Machine-learning estimates, not calculations

Pm-3m TmMg(110) on Pnma MoO3(100) / ML-predicted r²SCAN+rVV10 (remark: this method failed a lab check: work of separation) / work of separation (WoS) 4.6 J m-2
ZrRu(100)/Nb3B2(100) junction / ML-predicted r²SCAN+rVV10 / work of separation (WoS) 6 J m-2
tetragonal PbTiO3(100)/ZnSnAs2(110) junction / ML-predicted r²SCAN+rVV10 / work of separation (WoS) 0.7 J m-2
SrF2(110)/Sc2Te3(001) junction / ML-predicted r²SCAN+rVV10 / work of separation (WoS) 0.7 J m-2
Sr4P2O(110)/AlSb(110) junction / ML-predicted r²SCAN+rVV10 / work of separation (WoS) 0.9 J m-2
MgTe(10-10)/CrSBr(001) junction / ML-predicted r²SCAN+rVV10 / work of separation (WoS) 0.2 J m-2
LaRu2(110)/RuAl(110) junction / ML-predicted r²SCAN+rVV10 / work of separation (WoS) 3.9 J m-2
Fm-3m Pb(100) on P6/mmm TiB2(10-12) / ML-predicted r²SCAN+rVV10 / work of separation (WoS) 2 J m-2
MgB2(0001)/Ca3V2O8(100) junction / ML-predicted r²SCAN+rVV10 (remark: this method failed a lab check: work of separation) / work of separation (WoS) 1 J m-2
Ta2Ni(211)/NiGe(101) junction / ML-predicted r²SCAN+rVV10 / work of separation (WoS) 4.5 J m-2
SiC2N4(110)/Sr2Ta2O7(010) junction / ML-predicted r²SCAN+rVV10 / work of separation (WoS) 0.3 J m-2
Ta2Si(101) with an Y(0001) overlayer / ML-predicted r²SCAN+rVV10 (remark: this method has passed no lab check, and failed one on pairs that react) / interfacial cleavage energy 3.3 J m-2
MgAu(100)/Ti3AlN(100) junction / ML-predicted r²SCAN+rVV10 / work of separation (WoS) 2.7 J m-2
Pnnm CrB4(101) on Im-3m W(111) / ML-predicted r²SCAN+rVV10 / work of separation (WoS) 4.6 J m-2
SrZn2As2(10-11)/tetragonal BaTiO3(100) junction / ML-predicted r²SCAN+rVV10 / work of separation (WoS) 1.2 J m-2
ErSb(100)/HfSiO4(101) junction / ML-predicted r²SCAN+rVV10 (remark: this method failed a lab check: work of separation) / work of separation (WoS) 1 J m-2